All values below are estimates from a machine-learned model of what the named method would give, not calculations or measurements. Some random noise has been added.

With exchange and correlation described by surrogate HSE06, the pair binding energy (energy of the isolated neutral defects minus that of the neutral pair) for the Ni_i defect in the first coordination shell of Sb occupying one O site in rutile GeO2 is 2.2 eV.
Next is the F_O substitutional defect in the first coordination shell of the Li_i defect in α-Al2O3, where surrogate HSE06 puts the binding energy (energy released when two neutral defects form a neutral pair) at about -0.3 eV.
For the binding energy (energy released when two neutral defects form a neutral pair) of the nearest-neighbour pair of a single Na interstitial and the Hf-on-Ce substitution in CeO2, surrogate HSE06 yields 0.5 eV.
Modelling one Zn atom in an interstitial position with the Sn-on-W substitution as its nearest neighbour in WS2 (P63/mmc) with surrogate HSE06, one finds that the binding energy (neutral pair relative to its separate neutral parts, positive if bound) is 1.6 eV.
The surrogate HSE06 value of the neutral-state binding energy for one Nb atom in an interstitial position paired with the Na_i defect at nearest-neighbour distance in SiO2 is 0.3 eV.
Surrogate HSE06 predicts the binding energy for In on the Sn sublattice adjacent to a single C atom replacing O in litharge-type SnO (remark: all defects neutral) to be about 0.3 eV.
Applied to θ-Al2O3 with Nb at an interstitial site sitting right next to Br occupying one O site (remark: all defects neutral), surrogate HSE06 gives the binding energy as -1.15 eV.
Density functional theory with surrogate HSE06 puts the defect binding energy (pair and separate parts all uncharged, positive means bound) for N on the S sublattice in the first coordination shell of an extra C atom between lattice sites in bulk 2H-WS2 at about 1.22 eV.
In this work, the complex binding energy (sum of the two neutral formation energies minus that of the neutral pair) for Ni on the Al sublattice with substitutional Ge on the Al site as its nearest neighbour in AlAs at the surrogate HSE06 level is 0.6 eV.
Surrogate HSE06 | Mg at a site normally held by Si next to Bi substituting for N in Si3N4 | neutral-state binding energy | 3.7 eV
